# Output of a DFT surrogate for real and hypothetical materials (not first-principles results)

ML-DFT-r2SCAN run on La3Sr3Ge4 [Amm2, #38] finished: stiffness matrix element C33 = 82 GPa
ML-r2SCAN+rVV10 run on AuSn5Ag4 [I4/mmm, #139] finished: stiffness matrix element C33 = 103 GPa
ML-r2SCAN+rVV10 run on Mn2CrGe12Pd3 [P2/m, #10] finished: stiffness matrix element C33 = 162 GPa
ML-r2SCAN+U run on Cu2Pd3O5 [C2, #5] finished: stiffness matrix element C33 = 257 GPa